Values estimated by a neural network for known or invented materials:

Compound	Functional	Remark	E [GPa]
amorphous Si68Y27Sr5 oxide	ML-r2SCAN+rVV10	a learned potential made the glass	77
melt-quenched amorphous Al9Hf7C54H30 (density 2.600 g/cm³)	ML-r2SCAN+rVV10	a learned potential made the glass	290
melt-quenched amorphous 55.4TiO2·31.6HfO2·9Nb2O5·4Ta2O5	ML-r2SCAN+rVV10	a learned potential made the glass	118
melt-quenched amorphous 71ZrO2·18.3Ga2O3·10.7CaO	ML-r2SCAN+rVV10	a learned potential made the glass	124